Machine-learning estimates, not calculations

formula & space group & case & theory & result \\
\hline
β-Si3N4 & P63/m & In replacing a Si atom paired with Zr substituting for Si & ML-predicted HSE06 & equilibrium binding energy at mid-gap -0.08 eV \\
orthorhombic YF3 & - & substitutional N on the F sublattice diffusing with a F vacancy in the -1 charge state & ML-predicted HSE06 & hopping barrier for long-range diffusion 0.86 eV \\